Estimates for ideal, clean interfaces

We ran ML-r2SCAN+rVV10 on cubic Co₂MnGa(110) on a hexagonal Zr₅Al₃C(101̄0) substrate and found that its W_sep is 3.69 J m⁻².
We ran ML-r2SCAN+rVV10 on trigonal Ti₂O(101̄0) on an orthorhombic ZrGe₂(001) substrate and found that its W_sep is 3.69 J m⁻².
When Al-terminated AlB₂(0001) covered by Zr(0001) is calculated with ML-r2SCAN+rVV10 (remark: this method has passed no lab check, and failed one on pairs that react), the W_sep is 3.77 J m⁻².
When trigonal Li₂ZrF₆(101̄1) on a monoclinic Y₂SiO₅(201̄) substrate is calculated with ML-r2SCAN+rVV10, the W_sep is 1.28 J m⁻².
We ran ML-r2SCAN+rVV10 on orthorhombic SrRuO₃(010) on a fcc Al(110) substrate and found that its W_sep is 3.21 J m⁻².
When hexagonal Ti₂GaC(0001) on a hexagonal LiO(0001) substrate is calculated with ML-r2SCAN+rVV10 (remark: this method failed a lab check: work of separation), the W_sep is 10.85 J m⁻².
We ran ML-r2SCAN+rVV10 on Pm-3m ScRh3(100) on P4/nmm TmOI(001) (remark: this method failed a lab check: work of separation) and found that its W_sep is 1.18 J m⁻².
When cubic Ca(111) on a monoclinic TiO(201̄) substrate is calculated with ML-r2SCAN+rVV10, the W_sep is 1.52 J m⁻².
We ran ML-r2SCAN+rVV10 on PdCoO₂(011̄1) covered by Mo(110) (remark: this method has passed no lab check, and failed one on pairs that react) and found that its W_sep is 3.75 J m⁻².
When fcc Co(110) on a tetragonal SnO(001) substrate is calculated with ML-r2SCAN+rVV10 (remark: this method failed a lab check: work of separation), the W_sep is 1.47 J m⁻².
When hexagonal NbN(101̄0) on a rutile IrO₂(110) substrate is calculated with ML-r2SCAN+rVV10, the W_sep is 1.53 J m⁻².
We ran ML-r2SCAN+rVV10 on β-Ta₂N(0001) on a cubic MgAg(110) substrate and found that its W_sep is 3.05 J m⁻².
We ran ML-r2SCAN+rVV10 on L12 NbIr₃(100) on an orthorhombic LiC(101) substrate (remark: this method failed a lab check: work of separation) and found that its W_sep is 2.29 J m⁻².
When Fd-3m Ge(110) on Pbca PdSe2(001) is calculated with ML-r2SCAN+rVV10, the W_sep is 0.68 J m⁻².
We ran ML-r2SCAN+rVV10 on Fm-3m ScS(100) on Pbcn FeAl3Si2(001) and found that its W_sep is 1.43 J m⁻².
When P21/m Ta2Se3(10-1) on P63/mmc La(0001) is calculated with ML-r2SCAN+rVV10, the W_sep is 1.69 J m⁻².
When hcp Lu(101̄1) on a hexagonal HfB₂(101̄1) substrate is calculated with ML-r2SCAN+rVV10, the W_sep is 3.34 J m⁻².
When 4H-CdBr₂(0001) [4H polytype] on a fergusonite NdNbO₄(221̄) substrate is calculated with ML-r2SCAN+rVV10, the W_sep is 0.39 J m⁻².
We ran ML-r2SCAN+rVV10 on cubic SrTl(100) on a cubic LaZn(110) substrate and found that its W_sep is 1.62 J m⁻².
When Pm-3m TbHg(100) on I-42d CuGaS2(101) is calculated with ML-r2SCAN+rVV10 (remark: this method failed a lab check: work of separation), the W_sep is 2.92 J m⁻².
When orthorhombic OsP₂(010) on a SiO₂(101) (I4̄2d) substrate is calculated with ML-r2SCAN+rVV10, the W_sep is 1.91 J m⁻².
We ran ML-r2SCAN+rVV10 on Pnnm Bi2O2S(021) on R3m InSe(0001) and found that its W_sep is 0.26 J m⁻².
We ran ML-r2SCAN+rVV10 on F-43m ScNiSb(110) on C2/m BiSe2(100) and found that its W_sep is 2.17 J m⁻².
We ran ML-r2SCAN+rVV10 on CrB-type NiB(010) on a bcc Ta(100) substrate and found that its W_sep is 4.57 J m⁻².
We ran ML-r2SCAN+rVV10 on orthorhombic Ag₃Sn(001) on a cubic La(100) substrate and found that its W_sep is 2.19 J m⁻².
We ran ML-r2SCAN+rVV10 on cubic NbC(100) on a cubic ZrB₁₂(111) substrate and found that its W_sep is 2.96 J m⁻².
When tetragonal Y₂Ge₂O₇(001) on a tetragonal Ba₂PbO₄(001) substrate is calculated with ML-r2SCAN+rVV10, the W_sep is 0.93 J m⁻².
When rock-salt HoAs(100) on a cubic SiGe(110) substrate is calculated with ML-r2SCAN+rVV10 (remark: this method failed a lab check: work of separation), the W_sep is 1.22 J m⁻².
When Pbcn W2C(010) on P3121 AlAsO4(01-12) is calculated with ML-r2SCAN+rVV10 (remark: this method failed a lab check: work of separation), the W_sep is 2.83 J m⁻².
We ran ML-r2SCAN+rVV10 on δ-NbN(100) on a tetragonal Nb₃B₂(110) substrate and found that its W_sep is 3.25 J m⁻².
When hexagonal AuSn(0001) on a trigonal CaCd₂As₂(0001) substrate is calculated with ML-r2SCAN+rVV10 (remark: this method failed a lab check: work of separation), the W_sep is 1.64 J m⁻².
When tetragonal CdSnAs₂(100) on an orthorhombic PtGeSe(010) substrate is calculated with ML-r2SCAN+rVV10, the W_sep is 0.89 J m⁻².